Estimated by a model fitted to DFT

Within estimated HSE06, Nb substituting for Mg paired with a Na atom at an interstitial site in rock-salt MgO is found to have a binding energy of the complex formed via Nb_Mg(0) + Na_i(+1) → Nb_Mg–Na_i(+1) of 0.21 eV.
The Ca_Ga-S_As complex in zinc-blende GaAs (F-43m) was studied in ML-predicted HSE06, where its energy released by the reaction Ca_Ga(-1) + S_As(+1) → Ca_Ga–S_As(0) equals 0.82 eV.
Within estimated HSE06, Ca on Ga's site next to interstitial Mn in wurtzite GaN is found to have a binding energy (positive if they attract) (between neutral defects) of 2.75 eV.
A complex of a C atom occupying a N site and Si substituting for B in h-BN was studied in ML-estimated HSE06, where its pair binding energy (C_N(0) + Si_B(+1) → C_N–Si_B(+1)) equals 0.16 eV.